1L-ZrS<sub>2</sub> contacted by ZrSiTe / ML-r2SCAN+rVV10 / ideal work of separation (unrelaxed) 0.26 J/m2